Estimates for ideal, clean interfaces

crystal; method; remark; work of separation [J/m2]
P4/mmm NbRu(101) on P6/mmm LaZn5(11-21); ML-predicted r²SCAN+rVV10; -; 3.22
P63/mmc La(0001) on R-3m CsICl2(10-11); ML-predicted r²SCAN+rVV10; this method failed a lab check: work of separation; 2.64
Au(110)/BaNbO3(100) interface; ML-predicted r²SCAN+rVV10; -; 1.82
interface between Cd(0001) and orthorhombic perovskite-structured CaSnO3(001); ML-predicted r²SCAN+rVV10; this method failed a lab check: a work of adhesion's change between two substrates; 0.81
K(100)/fcc Co(110) interface; ML-predicted r²SCAN+rVV10; -; 1.09
FePt(101)/HfMo2(110) interface; ML-predicted r²SCAN+rVV10; -; 4.08
KBiS2(10-14)/RbErS2(10-14) interface; ML-predicted r²SCAN+rVV10; -; 0.87
PrMg2(110)/BaAg2(112) interface; ML-predicted r²SCAN+rVV10; -; 1.58
P63/mmc Pm(0001) on Fddd TiSi2(010); ML-predicted r²SCAN+rVV10; -; 2.74
Ta2N(10-10)/rhombohedral GeTe(11-20) interface; ML-predicted r²SCAN+rVV10; this method failed a lab check: work of separation; 2.36
TaAs(101)/AlN(0001)A interface; ML-predicted r²SCAN+rVV10; this method failed a lab check: work of separation; 2.59
ZrN(100)/LaNi2(100) interface; ML-predicted r²SCAN+rVV10; -; 2.15
Au(111)/Ir3Si(101) interface; ML-predicted r²SCAN+rVV10; -; 2.95
SiS2(100)/BaGeO3(001) interface; ML-predicted r²SCAN+rVV10; -; 0.2
CdSnAs2(100)/ZnGa2O4(100) interface; ML-predicted r²SCAN+rVV10; -; 1.38
ilmenite-type CaSnO3(10-14)/TlBr(110) interface; ML-predicted r²SCAN+rVV10; -; 0.84
PtSi(101)/SrMg2Sb2(10-11) interface; ML-predicted r²SCAN+rVV10; this method failed a lab check: work of separation; 1.23
NiAs(10-10)/BaS3(001) interface; ML-predicted r²SCAN+rVV10; this method failed a lab check: work of separation; 0.68
Ag2ZnSnS4(001)/Cu2ZnSnS4(001) interface; ML-predicted r²SCAN+rVV10; -; 1.17
Ti(0001)/InF3(0001) interface; ML-predicted r²SCAN+rVV10; this method failed a lab check: work of separation; 4.29
ZrC(100)/CsAu(110) interface; ML-predicted r²SCAN+rVV10; this method failed a lab check: work of separation; 0.66
ZrSiSe(001)/Nb2B3(010) interface; ML-predicted r²SCAN+rVV10; -; 2.04
Fe(110)/RbSmO2(10-14) interface; ML-predicted r²SCAN+rVV10; this method failed a lab check: work of separation; 1
NdSe2(100)/SrTiO3(100) interface; ML-predicted r²SCAN+rVV10; -; 0.91
NiMnSb(110)/K3P(10-10) interface; ML-predicted r²SCAN+rVV10; this method failed a lab check: work of separation; 0.75
Mo(110)/RuSb2(010) interface; ML-predicted r²SCAN+rVV10; this method failed a lab check: work of separation; 2.96
Ta2Ni(211)/cubic CuI(110) interface; ML-predicted r²SCAN+rVV10; this method failed a lab check: work of separation; 1.88
Lu(10-10)/MgGeN2(010) interface; ML-predicted r²SCAN+rVV10; this method failed a lab check: work of separation; 3.02
Pt2B(0001)/V2B3(010) interface; ML-predicted r²SCAN+rVV10; -; 4.54
interface between Mo(110) and VSi-terminated A15-structured V3Si(001); ML-predicted r²SCAN+rVV10; this method has passed no lab check, and failed one on pairs that react; 5.11
bcc W(110)/LiZnN(100) interface; ML-predicted r²SCAN+rVV10; this method failed a lab check: work of separation; 1.63
NiSi2(110)/Cu2HgGeS4(001) interface; ML-predicted r²SCAN+rVV10; this method failed a lab check: work of separation; 0.77